| Formula | Symmetry | Theory | Onset of direct absorption at 1 per μm [eV] |
|---|---|---|---|
| trigonal RuPdRaO₆ | P312 | ML-r2SCAN shifted to the HSE06 gap | 1.50 |
| orthorhombic C₅H₃NO₃S | Pna2₁ | ML-r2SCAN+rVV10 shifted to the HSE06 gap | 2.98 |
| triclinic V₂Tl₄S₁₁ | P1̄ | ML-r2SCAN+rVV10 shifted to the HSE06 gap | 1.89 |
| Cs2K2CePbSe7 | P3 | ML-r2SCAN+rVV10 shifted to the HSE06 gap | 1.58 |